Machine-learning estimates, not calculations

HfO2 [Pca21], Lu on Hf's site next to Ta on Hf's site | ML-estimated HSE06 (remark: shallow levels aren't counted) | (4−/5−) defect level below the bottom of the conduction band 0.4 eV
GaAs, vanadium in an interstitial position adjacent to antisite Ga on the As sublattice | ML-HSE06 (remark: shallow levels aren't counted) | (1+/0) defect level below the bottom of the conduction band 0.98 eV
α-Al2O3 [R-3c], Ge on Al's site next to Nb on Al's site | estimated HSE06 (remark: shallow levels aren't counted) | (1+/0) defect level below the bottom of the conduction band 2.92 eV
monoclinic ZrO2 [P21/c], B on Zr's site next to Nb on Zr's site | ML-predicted HSE06 (remark: shallow levels aren't counted) | (1−/2−) defect level below the bottom of the conduction band 0.67 eV